triclinic BaSnSb$_{2}$S$_{6}$ (P$\bar{1}$), vacancy on the Ba sublattice ($\mathrm{V_{Ba}}$) | ML-HSE06 (remark: further charges may be stable) | transition level above valence band (0/-1): 0.45 eV
orthorhombic CaMgF$_{4}$ (Cmc2$_{1}$), native F interstitial ($\mathrm{F_{i}}$) | ML-r²SCAN with HSE06 band edges (remark: further charges may be stable) | transition level above valence band (0/-1): 2.52 eV
monoclinic Cs$_{3}$Li$_{2}$CuSeS$_{2}$ (P2$_{1}$/m), vacancy on the Li sublattice ($\mathrm{V_{Li}}$) | ML-DD-RSH-CAM (remark: further charges may be stable) | transition level above valence band (0/-1): 1.05 eV
K2N2SO5 (Pnma), Li on N's site | ML-HSE06 (remark: further charges may be stable) | transition level above valence band (0/-1): 2.76 eV
tetragonal CuGa$_{2}$AsTe$_{2}$ (I$\bar{4}$m2), N-on-Te substitution ($\mathrm{N_{Te}}$) | ML-DD-RSH-CAM (remark: further charges may be stable) | transition level above valence band (0/-1): 0.02 eV
rhombohedral ZnMnSe$_{2}$ (R3m), antisite Se on the Mn sublattice ($\mathrm{Se_{Mn}}$) | ML-HSE06 (remark: further charges may be stable) | transition level above valence band (0/-1): 1.66 eV
kesterite-type Cu$_{2}$ZnGeTe$_{4}$, Al-on-Ge substitution ($\mathrm{Al_{Ge}}$) | ML-HSE06 (remark: further charges may be stable) | transition level above valence band (0/-1): 0.03 eV
Cu3NbS4 (P-43m), As on S's site | ML-HSE06 (remark: further charges may be stable) | transition level above valence band (0/-1): 0.99 eV
triclinic Rb$_{6}$PdGe$_{2}$S$_{8}$ (P$\bar{1}$), antisite S on the Ge sublattice ($\mathrm{S_{Ge}}$) | ML-HSE06 (remark: further charges may be stable) | transition level above valence band (0/-1): 1.87 eV
RbLi₄NbO₅ (P1̄), substitutional N impurity at the O site | ML-r²SCAN with HSE06 band edges (remark: further charges may be stable) | transition level above valence band (0/-1): 1.96 eV
CaY2O4 (Fd-3m), Mn on Y's site | ML-r²SCAN with HSE06 band edges (remark: further charges may be stable) | transition level above valence band (0/-1): 3.01 eV
monoclinic sodium hexatitanate (C2/m), Gd-on-Na substitution ($\mathrm{Gd_{Na}}$) | ML-r²SCAN with HSE06 band edges (remark: further charges may be stable; 4f levels left out) | transition level above valence band (0/-1): 4.32 eV
tetragonal BeCdSn$_{2}$As$_{4}$ (I$\bar{4}$), Li-on-Cd substitution ($\mathrm{Li_{Cd}}$) | ML-r²SCAN+rVV10 with HSE06 band edges (remark: further charges may be stable) | transition level above valence band (0/-1): 0.02 eV
AgAlSi2O6 (C2/c), Mg on Al's site | ML-r²SCAN with HSE06 band edges (remark: further charges may be stable) | transition level above valence band (0/-1): 1.77 eV
orthorhombic aluminum tantalate (Pbcn), N-on-O substitution ($\mathrm{N_{O}}$) | ML-HSE06 (remark: further charges may be stable) | transition level above valence band (0/-1): 2.13 eV
Tb3CuSiSe7 (P63), N on Se's site | ML-DD-RSH-CAM (remark: further charges may be stable; 4f levels left out) | transition level above valence band (0/-1): 0.57 eV
orthorhombic distrontium germanide (Pnma), native Ge interstitial ($\mathrm{Ge_{i}}$) | ML-r²SCAN with HSE06 band edges (remark: further charges may be stable) | transition level above valence band (0/-1): 0.57 eV
Ag2Ga2TeS3 (P1), S on Ga's site | ML-HSE06 (remark: further charges may be stable) | transition level above valence band (0/-1): 0.87 eV
monoclinic Li$_{4}$Ag$_{8}$Te$_{3}$S$_{3}$ (Cc), Cl-on-Te substitution ($\mathrm{Cl_{Te}}$) | ML-HSE06 (remark: further charges may be stable) | transition level above valence band (0/-1): 1.15 eV
BaPdTeO6 (P312), C on O's site | ML-HSE06 (remark: further charges may be stable) | transition level above valence band (0/-1): 2.69 eV
tetragonal BeFeGe$_{2}$As$_{4}$ (I$\bar{4}$2m), antisite Be on the Ge sublattice ($\mathrm{Be_{Ge}}$) | ML-r²SCAN with HSE06 band edges (remark: further charges may be stable) | transition level above valence band (0/-1): 0.04 eV
triclinic MgGe$_{2}$O$_{5}$ (P$\bar{1}$), native O interstitial ($\mathrm{O_{i}}$) | ML-HSE06 (remark: further charges may be stable) | transition level above valence band (0/-1): 2.95 eV
orthorhombic Ba$_{5}$Sb$_{4}$ (Cmce), C-on-Sb substitution ($\mathrm{C_{Sb}}$) | ML-HSE06 (remark: further charges may be stable) | transition level above valence band (0/-1): 0.46 eV
orthorhombic Mg$_{6}$Sc$_{6}$GeTe$_{17}$ (Ibam), vacancy on the Te sublattice ($\mathrm{V_{Te}}$) | ML-HSE06 (remark: further charges may be stable) | transition level above valence band (0/-1): 0.99 eV
tetragonal Zn$_{2}$TeSe (P$\bar{4}$m2), Li-on-Zn substitution ($\mathrm{Li_{Zn}}$) | ML-DD-RSH-CAM (remark: further charges may be stable) | transition level above valence band (0/-1): 0.05 eV
tetragonal Mg$_{2}$SnSiP$_{4}$ (I$\bar{4}$), Sb-on-Sn substitution ($\mathrm{Sb_{Sn}}$) | ML-r²SCAN with HSE06 band edges (remark: further charges may be stable) | transition level above valence band (0/-1): 2.07 eV
tetragonal AgHg$_{2}$AlSe$_{4}$ (I$\bar{4}$2m), I-on-Se substitution ($\mathrm{I_{Se}}$) | ML-r²SCAN+rVV10 with HSE06 band edges (remark: further charges may be stable) | transition level above valence band (0/-1): 1.26 eV
MgCN2 (I-4m2), Li on Mg's site | ML-HSE06 (remark: further charges may be stable) | transition level above valence band (0/-1): 0.51 eV
cubic barium magnesium tungstate (Fm$\bar{3}$m), Cl-on-O substitution ($\mathrm{Cl_{O}}$) | ML-r²SCAN with HSE06 band edges (remark: further charges may be stable) | transition level above valence band (0/-1): 4.23 eV
cubic Ag$_{3}$TaS$_{4}$ (P$\bar{4}$3m), Sc-on-Ta substitution ($\mathrm{Sc_{Ta}}$) | ML-HSE06 (remark: further charges may be stable) | transition level above valence band (0/-1): 0.53 eV
monoclinic AgMgNiF$_{6}$ (C2/c), vacancy on the Mg sublattice ($\mathrm{V_{Mg}}$) | ML-DD-RSH-CAM (remark: further charges may be stable) | transition level above valence band (0/-1): 2.33 eV
orthorhombic silica (C222$_{1}$), Nb-on-O substitution ($\mathrm{Nb_{O}}$) | ML-r²SCAN with HSE06 band edges (remark: further charges may be stable) | transition level above valence band (0/-1): 5.88 eV